tin selenide monolayer in contact with zirconium silicon telluride; ML-r²SCAN+rVV10; unrelaxed separation energy per unit area: 0.4 J/m²
molybdenum ditelluride monolayer in contact with zinc(10-10); ML-r²SCAN+rVV10; unrelaxed separation energy per unit area: 0.4 J/m²
zirconium diselenide monolayer in contact with titanium nitride (100); ML-r²SCAN+rVV10; unrelaxed separation energy per unit area: 1.0 J/m²
antimony telluride monolayer in contact with ruthenium(10-10); ML-r²SCAN+rVV10; unrelaxed separation energy per unit area: 3.5 J/m²
phosphorene monolayer in contact with gallium(010); ML-r²SCAN+rVV10; unrelaxed separation energy per unit area: 1.1 J/m²
α-In2Se3 monolayer (tetrahedral indium down) in contact with nickel(100); ML-r²SCAN+rVV10; unrelaxed separation energy per unit area: 3.6 J/m²
tin disulfide monolayer in contact with copper(110); ML-r²SCAN+rVV10; unrelaxed separation energy per unit area: 4.4 J/m²
bismuth telluride monolayer in contact with PtTe; ML-r²SCAN+rVV10; unrelaxed separation energy per unit area: 0.3 J/m²